| Formula | Space group | Theory | Cohesive energy per atom [eV per atom] |
|---|---|---|---|
| Ti12Al8N3 | R32 | ML-r²SCAN | 5.14 |